Estimates, from a fitted model

Product: ZnSe0.97O0.03
ML-estimated band gap E_g: 2.01 eV

Product: GaSiAgO4
ML-estimated band gap E_g: 4.16 eV